Machine-learning estimates, not calculations

Q: What does ML-estimated HSE give for the O_Zn–F_O center in wurtzite ZnO?
A: The binding energy (positive if they attract) (F_O(+1) + O_Zn(-2) → F_O–O_Zn(-1)) is 2.48 eV.

Task: estimate the ML-predicted HSE result for C on Si's site next to Cl on O's site in HfSiO4 in I41/amd.
Answer: binding energy (positive if they attract) (C_Si(-2) + Cl_O(+1) → C_Si–Cl_O(-1)) 2.65 eV